# Approximate values from a learned model

ML-r2SCAN with HSE06 band edges run on HfMg₆O₈ (Fm-3m, no. 225), aluminum-for-hafnium substitution, in the growth regime where the defect forms most readily (remark: further charges may be stable) finished: defect formation enthalpy with the Fermi energy at midgap = -0.6 eV
ML-r2SCAN+rVV10 with HSE06 band edges run on CoPS (cobalt phosphosulfide) (Pbca, no. 61), nitrogen-for-sulfur substitution, in the growth regime where the defect forms most readily (remark: further charges may be stable) finished: defect formation enthalpy with the Fermi energy at midgap = 2.5 eV
ML-r2SCAN+rVV10 with HSE06 band edges run on AlLiGe₂As₄ (I-4, no. 82), arsenic-on-germanium antisite, in the growth regime where the defect forms most readily (remark: further charges may be stable) finished: defect formation enthalpy with the Fermi energy at midgap = 0.9 eV
ML-r2SCAN with HSE06 band edges run on AcRbBrF₃ (P-1, no. 2), fluorine-site vacancy, in the growth regime where the defect forms most readily (remark: further charges may be stable) finished: defect formation enthalpy with the Fermi energy at midgap = -0.9 eV
ML-r2SCAN with HSE06 band edges run on AlInTe₂ (R3m, no. 160), oxygen-for-tellurium substitution, in the growth regime where the defect forms most readily (remark: further charges may be stable) finished: defect formation enthalpy with the Fermi energy at midgap = 2.0 eV
ML-r2SCAN with HSE06 band edges run on GaAsO₄ (gallium arsenate) (C2/m, no. 12), lithium interstitial, in the growth regime where the defect forms most readily (remark: further charges may be stable) finished: defect formation enthalpy with the Fermi energy at midgap = 0.1 eV
ML-r2SCAN with HSE06 band edges run on Sn₂Ba₃ (P4₃2₁2, no. 96), boron-for-tin substitution, in the growth regime where the defect forms most readily (remark: further charges may be stable) finished: defect formation enthalpy with the Fermi energy at midgap = 3.5 eV
ML-r2SCAN with HSE06 band edges run on cuprite cuprous oxide, fluorine-for-oxygen substitution, in the growth regime where the defect forms most readily (remark: further charges may be stable) finished: defect formation enthalpy with the Fermi energy at midgap = 1.3 eV
ML-r2SCAN with HSE06 band edges run on MgCu₂SiSeS₃ (Cm, no. 8), fluorine-for-sulfur substitution, in the growth regime where the defect forms most readily (remark: further charges may be stable) finished: defect formation enthalpy with the Fermi energy at midgap = 2.2 eV
an ML model of the study of a defect (r2SCAN+rVV10, against HSE06's band edges) run on BeCdS₂ (P4₁2₁2, no. 92), fluorine-for-sulfur substitution (remark: further charges may be stable) finished: defect formation energy E_f (E_F at midgap, most favorable chemical potentials) = 1.2 eV
ML-r2SCAN with HSE06 band edges run on Zn₃Cs₂F₈ (Cmmm, no. 65), sulfur-for-fluorine substitution, in the growth regime where the defect forms most readily (remark: further charges may be stable) finished: defect formation enthalpy with the Fermi energy at midgap = 2.2 eV
ML-r2SCAN+rVV10 with HSE06 band edges run on Cd₇ZnMg₂₄Te₃₂ (R3, no. 146), magnesium-site vacancy, in the growth regime where the defect forms most readily (remark: further charges may be stable) finished: defect formation enthalpy with the Fermi energy at midgap = 1.3 eV